These calculated values have been blurred a little, so none is exact

{"formula": "hafnium(IV) oxide (HfO2)", "sg": "#29", "case": "O self-interstitial", "xc": "approximate HSE06 hybrid DFT", "charge-state transition level (0/-2) under the CBM [eV]": 3.38}